Learned estimates of DFT results for known or invented materials (not simulated directly)

* Pt4Ir2Mg3Y3Li6 (space group P-62m): ML-r²SCAN formation energy with SOC -0.67 eV atom⁻¹
* Ag6SbF12 (space group R-3): ML-r²SCAN v_F,rms 0.713 ×10⁵ m/s
* SbSrIrGe (space group R3m): ML-r2SCAN+rVV10 reflectance at 650 nm 48.9 %
* In3Ti3ThC2 (space group P21/c): ML-r²SCAN negative ratio of transverse to axial strain 0.246
* H20C21N3O5F (space group P-3m1): ML-r2SCAN+rVV10 estimated change in band gap per unit volumetric strain 1.03 eV
* Au3CuPa2 (space group Fmmm): ML-r²SCAN v_F,rms 3.38 ×10⁵ m/s
* Ca2NaRbF6 (space group Fm-3m): ML-r2SCAN shifted to the HSE06 gap + SOC Abbe value 96
* SrRh6P4 (space group P-6m2): ML-r²SCAN reflectance at 633 nm 49.7 %